| Crystal | Space group | Functional | Result |
|---|---|---|---|
| CsAgTe | P4/nmm | ML-hybrid DFT (HSE06) | ε_inf 5.6 |
| HgP6ON10 | C2/m | ML-hybrid DFT (HSE06) | ε_inf 4.2 |
| MgNaRbH₂Cl₂ | Pmc2₁, #26 | ML-DFT (r2SCAN) | high-frequency dielectric constant ε∞ (r2SCAN) 2.7 |
| MoGaBiO₆ | P31c, #159 | ML-DFT (r2SCAN) | high-frequency dielectric constant ε∞ (r2SCAN) 5.4 |
| LuSiO3 | P-4n2 | ML-r²SCAN+U and HSE06 | ε_inf 3.5 |
| AlSiSe₃ | R3̄, #148 | ML-r²SCAN and r²SCAN+rVV10 | ε_inf 6.9 |
| α-Al₄SiC₄ | - | ML-DFT (r2SCAN) | high-frequency dielectric constant ε∞ (r2SCAN) 7.0 |
| YBe2F7 | P3121 | ML-DFT (r2SCAN) | ε_inf 1.9 |